Neural-network predictions for possibly hypothetical materials (not first-principles results).

## (10-1)-oriented monoclinic C<sub>15</sub>H<sub>9</sub>ClO surface (P2<sub>1</sub>, no. 4)
ML-r²SCAN results
ionization potential: 5.35 eV

## (001)-oriented monoclinic TlOsCl<sub>4</sub> surface (P2<sub>1</sub>/c, no. 14)
ML-r²SCAN+rVV10 results
ionization potential: 5.46 eV

## GeSi3S8 (P-4), (102) surface
ML-r²SCAN results
ionization potential: 6.14 eV

## BaNiTe2 (C2/c), (001) surface
ML-r²SCAN+rVV10 results
ionization potential: 4.07 eV

## (100)-oriented tetragonal Bi<sub>2</sub>ZnO<sub>4</sub> surface (P4/ncc, no. 130)
ML-r²SCAN+D4 results
ionization potential: 5.40 eV

## (100)-oriented orthorhombic BaHfWO<sub>6</sub> surface (Pna2<sub>1</sub>, no. 33)
ML-r²SCAN results
ionization potential: 6.17 eV

## LuBiCl6 (Amm2), (001) surface
ML-r²SCAN results
ionization potential: 8.19 eV

## (001)-oriented orthorhombic lutetium scandium oxide surface (Pnma, no. 62)
ML-r²SCAN results
ionization potential: 5.98 eV

## (0001)-oriented trigonal Ti<sub>2</sub>ReBr<sub>6</sub> surface (P-31c, no. 163)
ML-r²SCAN+rVV10 results
ionization potential: 4.79 eV

## CdNi2F6 (Pbcn), (311) surface
ML-r²SCAN results
ionization potential: 7.09 eV

## (111)-oriented tetragonal CaTiN<sub>2</sub> surface (P4/nmm, no. 129)
ML-r²SCAN+rVV10 results
ionization potential: 3.96 eV

## NaNbSb2O6 (Pa-3), (100) surface
ML-r²SCAN+U results
ionization potential: 5.92 eV